These calculated values have been blurred a little, so none is exact.

For Bi in place of N at the interface of In0.25Ga0.75N on GaN(0001) (2.85×10¹⁴ per cm²), we find the approximate HSE06 ΔE for solute transfer (bulk GaN → bulk In0.25Ga0.75N) to be -0.46 eV.
Here the solute energy relative to the main interface site (substituted for Si, second atomic layer on the Si0.5Ge0.5 side) for substitutional Mg on Ge or Si sites at the Si0.5Ge0.5/Si(110) interface (1.19×10¹⁴ per cm²) (remark: another sort of site lies lower; the alloy is an ordered stand-in) is given by approximate r2SCAN as -0.02 eV.
For the ΔEc (K0.5Na0.5Nb0.5Sb0.5O3 relative to NaNb0.25Sb0.75O3) for a NaNb0.25Sb0.75O3/K0.5Na0.5Nb0.5Sb0.5O3 heterostructure on a (001) SrTiO3 substrate (remark: this method failed a lab check: barrier for electrons), the approximate dielectric-dependent hybrid + spin-orbit coupling value is 0.74 eV.
At the approximate r2SCAN+rVV10 with HSE06 band edges level, the ΔEc (PbTiO3 relative to CuI) for P4mm PbTiO3(100) on F-43m CuI(110) is about -0.96 eV.
The approximate HSE06 number for the metastable triple donor level (2+/3+) above Ev of a F interstitial paired with a S-on-O substitution in quartz (SiO2) (P3221) (remark: S_O–F_i(+3) can rearrange into a lower defect; S_O–F_i(+3) may not be converged; the host may rearrange around S_O–F_i(+3)) is about 0.00 eV.
The approximate r2SCAN number for the acceptor ionization energy (-/0) of a B-on-Si substitution in beta-Si3N4 (P63/m) is 0.13 eV.
For the metastable transition level (6+/7+) above Ev for a S-on-O substitution paired with a C-on-O substitution in m-HfO2 (remark: C_O–S_O(+6) may not be converged; a level of C_O–S_O may be missing), the approximate r2SCAN value is -0.80 eV.
Estimated pair binding energy for n-type limit, EF = Ec (positive = bound) for a N-on-O substitution paired with a Ge-on-Zr substitution in m-ZrO2 (approximate HSE06): about -0.6 eV.
For a system consisting of sulfur substituted for arsenic or phosphorus at the interface between In0.5Al0.5As and the InP(001) substrate (0.72×10¹⁴ per cm²), the approximate r2SCAN energy to transfer the dopant from the InP interior to the interface is about 0.05 eV.
For the Sc(0001)/1L-SnS2 junction (remark: the sheet didn't stay whole), the approximate r2SCAN+rVV10 rigid work of separation is 9.54 J m-2.
For S for Si in plane 5 (site 1, with 4 Si as neighbours) at a contact of amorphous Ti0.50Si0.50 on Si, sample 17, the segregation energy relative to the bulk at the approximate r2SCAN (VASP, relaxed) level of theory is about -0.18 eV.
If approximate HSE06 is used for a Zn-on-Ga substitution paired with a Te-on-As substitution in zinc-blende GaAs (F-43m), the resulting pair binding energy for n-type limit, EF = Ec (positive = bound) is 0.7 eV.
Approximate HSE06 predicts the energy on the substitutional site in the interior of Si relative to the main interface site for substitutional As on Ge or Si sites at the Si0.5Ge0.5/Si(110) interface (1.19×10¹⁴ per cm²) (remark: the alloy is an ordered stand-in) to be about -0.04 eV.
The value we adopt for the approximate r2SCAN+rVV10 with HSE06 band edges ΔEv (MgPSe3 relative to In2Se3-tet) of the In2Se3-tet/MgPSe3 vdW heterojunction (remark: this method failed a lab check: barrier for holes) is -0.79 eV.
Note that the approximate HSE06 shift of the VBO and CBO (In0.25Ga0.75As − GaAs) for substitutional P on the As site at the In0.25Ga0.75As/GaAs(001) interface (1.56×10¹⁴ per cm²) is about 0.01 eV.
Entry for B in place of Ge or Si at the interface of Si0.75Ge0.25 on Si(110) (1.19×10¹⁴ per cm²) (remark: the alloy is an ordered stand-in): approximate HSE06 ΔE vs. main interface site (Si site, Si0.75Ge0.25 atomic layer 1) = about 0.00 eV.
We report the approximate HSE06 + spin-orbit coupling ΔEv (InAs0.9375Sb0.0625 relative to GaSb) for an InAs0.9375Sb0.0625/GaSb heterostructure on a (001) InAs0.8125Sb0.1875 substrate as -0.4 eV.
Question: For cubic GeTe(100) on top of tetragonal AgLaOS(001), what is the work of separation in approximate r2SCAN+rVV10? Answer: about 0.8 J m-2.
